Estimates, from a fitted model

Columns: ML-estimated static dielectric constant; ML-estimated Debye temperature [kelvins]
Y5Sm3O12 (yttrium samarium oxide): 14.8 440
Sr3Nb2ZnO9 (strontium niobium zinc oxide): 45.6 401
Ba2TbNb0.82Ta0.18Ce0.018O6.04: 40.2 415
SnBrCl: 27.1 149
H4Ru4SNClO: 9.2 292
Er1.21Mn0.79O3 (erbium manganese oxide): 14.8 418
Bi3SbPtO9: 29.0 308
Fe1.31Ga1.69O4 [Fd-3m]: 12.5 521